Values estimated by a neural network for real and hypothetical materials.

- solid solution of silicon in cobalt at a temperature of 550 K: ML-r2SCAN intergranular segregation free energy -0.29 eV